Machine-learning estimates for materials that may not exist (not simulated directly)

## monoclinic AsON3H6 [P21/c]
ML-r2SCAN+rVV10 shifted to the HSE06 gap results
optical absorption edge at 10 μm⁻¹ (direct transitions only): 6.41 eV

## tetragonal ZnBe3Se4 [I-42m]
ML-r2SCAN shifted to the HSE06 gap+SOC results
ideal solar conversion efficiency of a 0.5 micron thick PV cell without phonon-assisted absorption: 0.1 %

## cubic IrZnGe [F-43m]
ML-r2SCAN results
total solar absorptance of an opaque surface: 31.6 %

## monoclinic Dy2TlV3O12 [C2/m]
ML-r2SCAN results
polaron binding energy E_p (holes): 286 meV

## hexagonal La18Yb12P25F5 [P63mc]
ML-r2SCAN+rVV10 results
light transmittance τ_v of a 10 nm layer: 48.5 %

## orthorhombic CeHf4AlN7 [P222]
ML-r2SCAN results
imaginary dielectric function ε_2 (interband only) at 2 eV: 1.93

## orthorhombic KCaNb2O6 [Cmmm]
ML-r2SCAN+rVV10 results
second-order elastic constant C12: 83 GPa

## triclinic GaNb3N6 [P1]
ML-r2SCAN results
predicted smallest direct gap: 1.38 eV

## MnGeF6 [R-3]
ML-HSE06 results
birefringence: 0.008

## rhombohedral Al3O3P [R-3m], interstitial oxygen
ML-r2SCAN with HSE06 band edges results
remark: further charges may be stable
(+/0) level's depth below the conduction band minimum: 3.09 eV

## hexagonal Mn4C2BiS [P-6m2]
ML-r2SCAN results
bandgap calculated with spin–orbit coupling (SOC): 0.00 eV

## triclinic RaC2O4 [P-1], (-112) face, from the bulk band edges
ML-HSE06 results
electron affinity χ: 2.35 eV

## hexagonal SnIrB4 [P-6m2]
ML-r2SCAN results
imaginary dielectric function ε_2 (interband only) at 3 eV: 11.9

## orthorhombic Y2In9P2C3 [Cmmm]
ML-r2SCAN results
maximum ρλ over the transport axes: 73 ×10⁻¹⁶ Ω m²

## triclinic Cs3AgCe2Se6 [P1]
ML-r2SCAN+rVV10 shifted to the HSE06 gap results
α_dir(589 nm): 13.9 per μm

## tetragonal SrPtGaIn2 [P4/nmm]
ML-r2SCAN results
smallest principal Drude plasma energy ħω_p: 3.84 eV

## monoclinic Bi9Sb4Se3 [P2/c]
ML-r2SCAN+rVV10 results
imaginary dielectric function ε_2 (interband only) at 0.5 eV: 63

## rhombohedral Zr14VIn7Fe16Ir [R3m]
ML-r2SCAN results
E-modulus: 155 GPa

## monoclinic YInS3 [P21/m], 300 K
ML-r2SCAN+rVV10 results
lattice contribution to the thermal conductivity with 100 nm grains: 1.33 W/mK

## monoclinic Zr3TiFeRh4W3 [Pm]
ML-r2SCAN results
current spin polarization: -3 %

## Cd4NiSe5 [P1]
ML-r2SCAN results
VB1–VB2 splitting in the spin channel of the VBM: 0.089 eV

## C18H14ClNO2 [P21]
ML-r2SCAN+rVV10 results
second-order elastic constant C44: 5.1 GPa

## Mn2CrCo2Ni3 [R3m]
ML-r2SCAN results
cohesive energy: 4.26 eV atom⁻¹

## rhombohedral SrCo2Au2O7 [R3]
ML-r2SCAN+U results
slope of ln(magnetic moment) vs. ln(volume): 0.35